Surrogate-model predictions

## m-HfO2, vacancy–O complex (V_{Hf}–O_{i})
ML-DFT-HSE06 results
binding energy Eb (V_{Hf} (q = 0) + O_{i} (q = +1) ⇌ (V_{Hf}-O_{i}) (q = +1), > 0 is attractive): 2.09 eV

## α-Al2O3 [R-3c], Fe–Fe complex (Fe_{i}–Fe_{i})
ML-estimated DFT-HSE06 results
remark: shallow levels aren't counted
(3+/2+) triple donor level above the valence band: 2.68 eV

## wurtzite ZnO, S–O complex (S_{O}–O_{i})
surrogate DFT-HSE06 results
binding energy Eb (S_{O} (q = 0) + O_{i} (q = 0) ⇌ (S_{O}-O_{i}) (q = 0), > 0 is attractive): 0.11 eV

## α-quartz GeO2, diffusion of the C_{O}-V_{O} complex, q = 0
estimated DFT-r2SCAN results
migration barrier: 3.09 eV

## bixbyite In2O3, Zr–Mn complex (Zr_{In}–Mn_{i})
estimated DFT-HSE06 results
remark: shallow levels aren't counted
(2+/1+) double donor level above the valence band: 2.16 eV

## 3C-SiC, Pd–Sr complex (Pd_{Si}–Sr_{Si})
estimated DFT-HSE06 results
remark: shallow levels aren't counted
(1+/0) donor level above the valence band: 0.37 eV

## monoclinic ZrO2 [P21/c], In on Zr's site next to interstitial Cr
surrogate DFT-HSE06 results
remark: shallow levels aren't counted
(2+/1+) double donor level below the conduction band: 3.02 eV

## h-BN [P63/mmc], K on B's site next to P on N's site
ML-DFT-HSE06 results
remark: shallow levels aren't counted
(3+/2+) triple donor level above the valence band: 0.56 eV